At the ML-r2SCAN meta-GGA level, a SnGe(101) slab [P21/m, No. 11] shows a work function φ of 4.5 eV.
At the ML-r2SCAN+rVV10 level, K2Pa2CrSeCl13 [P1, No. 1] shows a me* of 30 mₑ.
At the ML-r2SCAN+rVV10 level, non-crystalline Zn0.45Mg0.35Al0.2Ox (remark: a learned potential made the glass) shows a tensile modulus of 107 GPa.
At the ML model of the study of adsorption in HSE06 (starting from r2SCAN's structures) level, a CdZn3Te4(102) slab [I-42m, No. 121] shows a ΔE_ads(CO) at the HSE06 level of -0.3 eV.
According to ML-r2SCAN with HSE06's shift, non-crystalline Si0.58B0.42Ox (remark: a learned potential made the glass; this method failed a lab check) has a predicted Eg (Tauc) of 8.2 eV.
According to ML-r2SCAN meta-GGA, non-crystalline Al0.67Ti0.22Hf0.11Ox (remark: a learned potential made the glass) has a static dielectric constant of 13.
According to ML-r2SCAN meta-GGA, the (001) surface of VOsB4 [Pmma] has a work function φ of 4.8 eV.
At the ML-r2SCAN+rVV10 level, the Cu3Au(111)/1L Sb2Te3 junction shows an unrelaxed work of separation W_sep of 1.0 J m⁻².
According to ML-r2SCAN+rVV10, tetragonal Bi2O2Te(103)/cubic ScNiSb(110) (remark: this method failed a lab check) has an ideal work of separation (W_sep) of 1.6 J m⁻².
According to ML-r2SCAN with HSE06 band edges, the point defect Ni_Ag in AgNO3 [R3c, No. 161] (remark: further charges may be stable) has a transition level ε(0/+) measured from the VBM of 2.4 eV.
At the ML-r2SCAN meta-GGA level, Rh2GaAs [P21/c, No. 14] shows a plasma energy ħω_p (r2SCAN) of 3.2 eV.
At the ML-r2SCAN meta-GGA level, crystalline HfTiC2 on amorphous HfSiO4 with 7 O/nm² between them (remark: a learned potential made the glass) shows an unrelaxed work of separation of 1.7 J m⁻².